Estimates, from a fitted model

For each compound: ML-estimated fundamental gap [eV]; ML-estimated static relative permittivity; ML-estimated volume per atom [Å³]
KPC<sub>8</sub>O<sub>8</sub>, 2.96 4.3 13.08
Na2.4Li0.6SbS4, 2.65 11 23.1
Nd<sub>3</sub>MgSiSe<sub>6</sub>Br<sub>3</sub>, 2.40 14 26.3
K<sub>8</sub>GeSb<sub>4</sub> (Fd-3m, no. 227), 0.72 11 38.6
Ge<sub>2.7</sub>Sn<sub>0.3</sub>As<sub>4</sub>, 0.90 20 23.5
GeS<sub>0.21</sub>Se<sub>0.79</sub>, 1.25 22 22.3
AgAsSe<sub>3</sub>, 1.35 17 23.8
Tl<sub>4</sub>Te<sub>3</sub>Sb, 0.27 60 31.9
SrLuCu<sub>0.25</sub>Tl<sub>0.75</sub>S<sub>3</sub>, 2.34 17 24.3
indium chromium selenide (In<sub>1.8</sub>Cr<sub>1.2</sub>Se<sub>4</sub>), 0.90 16 24.1
Li<sub>2</sub>Ho<sub>2</sub>GeS<sub>6</sub>, 3.00 13 20.7
CuCSI<sub>0.0096</sub>NCl<sub>0.0004</sub>, 3.84 5.2 17.07
PrBSe<sub>0.3</sub>O<sub>2.7</sub>, 3.77 13 13.99
NaRuNO, 0.68 12 11.98
Ca<sub>9</sub>Mo<sub>2</sub>H<sub>6</sub>S<sub>3</sub>O<sub>27</sub>, 4.10 8 12.60
As<sub>2</sub>O<sub>0.24</sub>S<sub>2.76</sub>, 2.40 11 23.7
WS<sub>0.95</sub>O<sub>1.05</sub>, 1.86 13 14.56
Zn<sub>3</sub>Bi<sub>2</sub>Te<sub>2</sub>S<sub>4</sub>, 0.94 28 25.1
NaBP4O12, 7.87 5.1 12.27
strontium holmium gallium telluride (Sr<sub>2</sub>HoGaTe<sub>5</sub>), 1.16 15 32.6
potassium cesium silver iodide (K<sub>1.75</sub>Cs<sub>0.25</sub>AgI<sub>3</sub>), 3.56 6.7 40.1
holmium magnesium iridium oxide (Ho<sub>2</sub>MgIrO<sub>6</sub>) (P2<sub>1</sub>/c, no. 14), 0.90 16 11.48
lanthanum yttrium hydride (La<sub>0.9</sub>Y<sub>0.1</sub>H<sub>3</sub>), 2.02 25 11.06
K<sub>2</sub>In<sub>2.91</sub>Ga<sub>0.09</sub>TlSe<sub>6</sub>, 1.97 13 30.2
Nd<sub>3</sub>Zr<sub>2</sub>ClO<sub>8</sub>, 4.69 22 14.65
Li<sub>3</sub>ZnPI<sub>2</sub>O<sub>10</sub>, 4.37 8 12.67
Rb<sub>4</sub>In<sub>4</sub>As<sub>3</sub>Se<sub>11</sub>, 2.00 10 31.4
iron zinc tungsten oxide (FeZnW<sub>3</sub>O<sub>8</sub>) (P6<sub>3</sub>mc, no. 186), 1.34 14 11.10
AgInGeS₄, 2.58 9 23.4
Br<sub>3</sub>Mg<sub>8</sub>O<sub>10</sub>, 5.10 7.4 13.27
CsTb<sub>9</sub>(Mg<sub>2</sub>Se<sub>9</sub>)<sub>2</sub>, 2.10 13 28.0
Hg<sub>3</sub>PSe<sub>4</sub>Br, 2.25 19 27.1